Machine-learning estimates, not calculations

surrogate HSE06 gives a single Fe atom replacing Al with one Mn atom in place of a host Al atom as its nearest neighbour in θ-Al2O3 (C2/m) a defect-pair binding energy for Fe_Al(0) + Mn_Al(+1) → Fe_Al–Mn_Al(+1) of 0.21 eV.

surrogate HSE06 predicts that the C_Ga-Mo_Ga pair in β-Ga2O3 has a binding energy (Fermi level at the conduction band's bottom) of 0.35 eV.

estimated HSE06 predicts that a vacant O site next to substitutional Hf on the Mg site in rock-salt MgO has a binding energy (positive if they attract) (Hf_Mg(+2) + v_O(+1) → Hf_Mg–v_O(+3)) of -1.07 eV.

ML-HSE06 gives a single I atom replacing N with one Na atom in an interstitial position as its nearest neighbour in cubic BN a defect-pair binding energy for I_N(0) + Na_i(+1) → I_N–Na_i(+1) of 0.86 eV.

estimated HSE06 gives the nearest-neighbour pair of a vacancy left by a missing O atom and an extra Li atom between lattice sites in wurtzite ZnO a binding energy (positive if they attract) (Fermi level at mid-gap) of -0.63 eV.

ML-predicted HSE06 gives one I atom in place of a host Te atom and the La-on-Cd substitution side by side in zinc-blende CdTe a binding energy (positive if they attract) (Fermi level at the conduction band's bottom) of 0 eV.

estimated HSE06 gives substitutional Ga on the C site as a nearest neighbour of an extra Co atom between lattice sites in C (Fd-3m) a binding energy of the +1 complex of 0.95 eV.

surrogate HSE06 predicts that La on the Hf sublattice and one W atom in place of a host Zr atom on neighbouring sites in Hf0.5Zr0.5O2 in hafnia's polar orthorhombic form, with Hf and Zr in alternate (001) planes has a binding energy (positive if they attract) (between neutral defects) of 3.21 eV.

ML-HSE06 gives a C atom occupying an In site beside Br in place of one O atom in cubic In2O3 a binding energy (positive if they attract) (between neutral defects) of 0.99 eV.

ML-HSE06 predicts that substitutional K on the Sc sublattice next to Ni replacing a Sc atom in cubic Sc2O3 has a E_B (neutral) of 1.32 eV.

ML-HSE06 predicts that a complex of a Nb_Al substitution and a Sc_Al substitution in rhombohedral LaAlO3 has a binding energy (Fermi level at the conduction band's bottom) of 0.17 eV.

surrogate HSE06 gives the B_Si-Ga_Si complex in HfSiO4 (I41/amd) a binding energy associated with B_Si(0) + Ga_Si(-1) → B_Si–Ga_Si(-1) of 0.32 eV.

estimated HSE06 predicts that a complex of gallium in place of one silicon atom and a hydrogen interstitial in α-quartz SiO2 has a pair binding energy at total charge -2 of -0.81 eV.

surrogate HSE06 predicts that B on In's site next to Ga on P's site in ZB InP has a binding energy associated with B_In(0) + Ga_P(-2) → B_In–Ga_P(-2) of 0.35 eV.

ML-estimated HSE06 gives an interstitial Ni atom adjacent to I at a site normally held by O in monoclinic ZrO2 a binding energy of the +2 complex of 0.13 eV.

ML-HSE06 predicts that Ga replacing an O atom paired with Hf on the La site in hexagonal La2O3 has a binding energy at E_F = the conduction band's bottom of 0.93 eV.

ML-predicted HSE06 gives the first-neighbour pair formed by In on the Hf sublattice and La substituting for Hf in monoclinic HfO2 (P21/c) a binding energy of the 0 complex of 1.25 eV.

surrogate HSE06 gives the nearest-neighbour pair of Sc substituting for Si and a single N interstitial in 4H-SiC a charge-neutral pair binding energy of 1.69 eV.

ML-estimated HSE06 predicts that a vacancy left by a missing As atom next to Cu at a site normally held by Ga in In0.5Ga0.5As, with In and Ga in alternate (001) planes (the real alloy is mostly random) has a binding energy (positive if they attract) (between neutral defects) of 1.47 eV.

ML-HSE06 predicts that Be at a Ca site next to a Mn_i interstitial in alpha-CaF2 has a complex binding energy, Be_Ca(0) + Mn_i(+2) → Be_Ca–Mn_i(+2) of 1.19 eV.

ML-HSE06 predicts that C on Ge's site next to interstitial H in quartz-type GeO2 has a binding energy (Fermi level at the conduction band's bottom) of 1.66 eV.

ML-HSE06 predicts that Mg on B's site next to Ta on B's site in zinc-blende BAs has a fixed-charge binding energy for Mg_B(-1) + Ta_B(+1) → Mg_B–Ta_B(0) of 0.5 eV.

surrogate HSE06 gives the Ag_Ti-C_i pair in rutile TiO2 a binding energy (positive if they attract) (Ag_Ti(-3) + C_i(+4) → Ag_Ti–C_i(+1)) of 1.36 eV.

estimated HSE06 gives a nearest-neighbor pair of an O vacancy and Si in place of one Be atom in wurtzite BeO (P63mc) a complex binding energy with E_F at mid-gap of 1.57 eV.

surrogate HSE06 gives Ca in place of one Ga atom next to Ca substituting for Ga in InGaZnO4 (P2/m) (an ordered alloy) a binding energy with pair and constituents neutral of 0.34 eV.

ML-predicted HSE06 gives a Br_O substitution paired with a Ca atom occupying a Si site in zircon (ZrSiO4) an association energy for Br_O(+1) + Ca_Si(-1) → Br_O–Ca_Si(0) of 1.54 eV.

ML-predicted HSE06 gives the B_Si-Re_Si complex in β-Si3N4 a binding energy of the -1 complex of 0.28 eV.

surrogate HSE06 predicts that an interstitial Co atom and the Te-on-As substitution side by side in zinc-blende GaAs has a E_B (neutral) of -0.22 eV.

ML-estimated HSE06 gives the Be_i-Cu_i complex in wurtzite GaN (P63mc) an energy gain upon Be_i(+2) + Cu_i(-1) → Be_i–Cu_i(+1) of 1.92 eV.

ML-estimated HSE06 gives As on O's site next to Zn on Sn's site in rutile SnO2 a binding energy when E_F lies at mid-gap of 4.21 eV.

surrogate HSE06 gives a complex of Mg in place of one Ce atom and P at a Ce site in ceria (CeO2) (Fm-3m) a defect-pair binding energy for Mg_Ce(-2) + P_Ce(+1) → Mg_Ce–P_Ce(-1) of 0.78 eV.

ML-estimated HSE06 predicts that interstitial C adjacent to Be occupying one Al site in wurtzite AlN (P63mc) has a binding energy (positive if they attract) (Be_Al(-1) + C_i(+2) → Be_Al–C_i(+1)) of 3.03 eV.